CaMgSr$_2$F$_8$ in #147 by ML-DFT (r2SCAN) -> effective mass of electrons 0.55 m₀
SrCa$_3$AgP$_3$ in #2 by ML-DFT (r2SCAN) -> effective mass of electrons 0.69 m₀
CsMnF$_4$ in #85 by ML-r²SCAN+U -> effective mass of electrons 4.2 m₀
Cu$_2$CdSiS$_4$ in #11 by ML-r²SCAN+rVV10 -> effective mass of electrons 0.258 m₀
Er$_2$Mn$_2$O$_7$ in #5 by ML-r²SCAN+U -> effective mass of electrons 1.25 m₀
NaMg$_2$In$_2$SbF$_{14}$ in #12 by ML-DFT (r2SCAN) -> effective mass of electrons 1.12 m₀
ordered Sr$_{0.5}$Ca$_{0.5}$CuO$_2$ in #33 by ML-DFT (r2SCAN) -> effective mass of electrons 2.17 m₀
BiSnSbO$_6$ in #149 by ML-DFT (r2SCAN) -> effective mass of electrons 0.45 m₀
YHo7Sc8S24 in P-1 by ML-r²SCAN+rVV10 -> effective mass of electrons 1.32 m₀
Rb$_3$CuCl$_6$ in #14 by ML-r²SCAN+U+rVV10 -> effective mass of electrons 6.4 m₀
Ca$_4$YbO(BO$_3$)$_3$ in #8 by ML-DFT (r2SCAN) -> effective mass of electrons 48 m₀
YZnInSe$_3$ in #63 by ML-r²SCAN+rVV10 -> effective mass of electrons 0.64 m₀
SrLaAlTiO$_6$ in #99 by ML-r²SCAN+U -> effective mass of electrons 1.12 m₀
Na$_3$FeAl$_2$O$_6$ in #156 by ML-r²SCAN+U -> effective mass of electrons 14.3 m₀
Sr2NdMoO6 in P-1 by ML-r²SCAN+U -> effective mass of electrons 1.09 m₀
K$_2$MgHfSe$_4$ in #10 by ML-r²SCAN+rVV10 -> effective mass of electrons 0.54 m₀